# Estimates from a network trained on simulations for known or invented materials (not simulated directly)

According to ML-DFT (r2SCAN), amorphous Si62Sn35B3 oxide (remark: a learned potential made the glass) has a DC dielectric constant of 6.42.

At the ML-DFT (r2SCAN) level, Ti₀.₇B₀.₃O₁.₈₅ glass (remark: a learned potential made the glass) shows a DC dielectric constant of 19.4.

At the ML-DFT (r2SCAN) level, Al₀.₈₈Si₀.₀₆Nb₀.₀₆Ox glass (remark: a learned potential made the glass) shows a DC dielectric constant of 9.0.

According to ML-DFT (r2SCAN), Ta₀.₃₈Al₀.₃₅Hf₀.₂₇O₂.₀₁ glass (remark: a learned potential made the glass) has a DC dielectric constant of 14.7.

At the ML-DFT (r2SCAN) level, silicon titanium oxynitride glass (Si₀.₇₁Ti₀.₂₉O₀.₅₉₈N₀.₉₃₅) (remark: a learned potential made the glass) shows a DC dielectric constant of 11.4.

At the ML-DFT (r2SCAN) level, amorphous Zr57Al43 oxynitride with 50% N (remark: a learned potential made the glass) shows a DC dielectric constant of 21.0.

According to ML-DFT (r2SCAN), S₀.₆₉Mo₀.₁₆Sb₀.₁₅ glass (remark: a learned potential made the glass) has a DC dielectric constant of 13.3.

At the ML-DFT (r2SCAN) level, silicon boron oxynitride glass (Si₀.₅₈B₀.₄₂O₀.₈₅₈N₀.₆₂₁) (remark: a learned potential made the glass) shows a DC dielectric constant of 4.89.

According to ML-DFT (r2SCAN), amorphous Hf42Ba32Al26 oxide (remark: a learned potential made the glass) has a DC dielectric constant of 13.8.

According to ML-DFT (r2SCAN), La₀.₃₈Ta₀.₃₃Ti₀.₁₅Ge₀.₁₄O₁.₉₇ glass (remark: a learned potential made the glass) has a DC dielectric constant of 19.8.

At the ML-DFT (r2SCAN) level, amorphous Si81Al12Y7 oxynitride with 18% N (remark: a learned potential made the glass) shows a DC dielectric constant of 5.84.

At the ML-DFT (r2SCAN) level, Zn₀.₄₆Ge₀.₃₄W₀.₂O₁.₇₄ glass (remark: a learned potential made the glass) shows a DC dielectric constant of 10.4.